{"compound": "NbLa3O7", "space_group": "No. 2", "system": "neutral niobium vacancy defect, at the Nb-rich extreme", "method": "ML-r2SCAN meta-GGA", "unrelaxed E_form [eV]": 19.6}
{"compound": "AlCs2P3O10", "space_group": "No. 14", "method": "ML-r2SCAN meta-GGA", "energy difference between the first and second conduction bands [eV]": 0.93}
{"compound": "Na5GaSb2O8F2", "space_group": "No. 147", "method": "ML-r2SCAN meta-GGA", "elastic constant C33 [GPa]": 127}
{"compound": "Cu2FeCr", "space_group": "No. 143", "method": "ML-r2SCAN meta-GGA", "J_s [T]": 0.182}
{"compound": "Pt2B(0001) [P63/mmc]/K2Se(111) [Fm-3m]", "method": "ML-r2SCAN+rVV10 with HSE06 band edges", "remark": "this method failed a lab check", "hole Schottky barrier [eV]": 1.74}
{"compound": "amorphous W0.58H0.32Al0.1 (2.151 g/cc)", "method": "ML-r2SCAN+rVV10", "remark": "a learned potential made the glass; the potential biases the coordination", "CN_avg": 7.6}
{"compound": "Cs3AlO3", "space_group": "P21/c", "method": "ML-r2SCAN shifted to the HSE06 gap", "predicted excess of the optical onset over the energy gap [eV]": 0.438}
{"compound": "Ru12Co2Fe6U6Dy9", "space_group": "No. 127", "method": "ML-r2SCAN meta-GGA", "DFT+SOC formation energy [eV atom⁻¹]": -0.30}
{"compound": "PdLa2Si3", "space_group": "No. 191", "method": "ML-r2SCAN meta-GGA", "reflectivity (650 nm) [%]": 49.3}
{"compound": "Sr2Ti6Cu3", "space_group": "P-62m", "method": "ML-r2SCAN meta-GGA", "product of resistivity and electron mean free path along the least favourable axis [×10⁻¹⁶ Ω m²]": 59}
{"compound": "La3NiGe4B3W6", "space_group": "No. 2", "method": "ML-r2SCAN meta-GGA", "T_lum (film thickness 10 nm) [%]": 23.4}
{"compound": "AlMnNi2Te4", "space_group": "No. 121", "method": "ML-r2SCAN+rVV10", "slope of ln(magnetic moment) vs. ln(volume)": 0.53}
{"compound": "Al3Pt", "space_group": "No. 63", "method": "ML-r2SCAN meta-GGA", "imaginary part of the interband dielectric function at 1 eV": 30.1}
{"compound": "sodium yttrium orthosilicate", "space_group": "No. 62", "method": "ML-r2SCAN meta-GGA", "bandgap (r2SCAN, SOC not included) [eV]": 5.19}
{"compound": "Mn2CoO6", "space_group": "No. 12", "system": "calculated at 300 K", "method": "ML-r2SCAN+U+rVV10", "median τ of heat-carrying phonons [ps]": 17.4}
{"compound": "LaSiPC", "space_group": "No. 164", "method": "ML-r2SCAN meta-GGA", "electronic DOS at the Fermi energy [per eV per atom]": 0.135}
{"compound": "Ag6AsBi", "space_group": "No. 187", "method": "ML-r2SCAN meta-GGA", "atomisation energy per atom [eV atom⁻¹]": 2.69}
{"compound": "Ta12H28Sn3N30O2", "space_group": "No. 5", "method": "ML-r2SCAN+rVV10 shifted to the HSE06 gap", "Δn(589 nm)": 0.160}
{"compound": "Ga5P3Se2Te", "space_group": "Pmm2", "system": "at 300 K", "method": "ML-r2SCAN meta-GGA", "heat-capacity-weighted anharmonic phonon linewidth as a percentage of frequency": 0.58}
{"compound": "Al2GaPt4La", "space_group": "No. 225", "method": "ML-r2SCAN meta-GGA", "K/G": 3.13}
{"compound": "Rh5ScSb2", "space_group": "No. 71", "method": "ML-r2SCAN meta-GGA", "hyperbolic bandwidth [eV]": 0.000}
{"compound": "C20H11ClN2O2", "space_group": "No. 2", "method": "ML-r2SCAN+rVV10 shifted to the HSE06 gap", "ideal solar conversion efficiency of a 0.5 micron thick PV cell without phonon-assisted absorption [%]": 5.9}
{"compound": "Ni3Zr7", "space_group": "No. 186", "method": "ML-r2SCAN meta-GGA", "ρ × λ (best axis) [×10⁻¹⁶ Ω m²]": 23.2}
{"compound": "Os3Cu", "space_group": "C2/m", "method": "ML-r2SCAN meta-GGA", "imaginary part of the interband dielectric function at 0.5 eV": 93}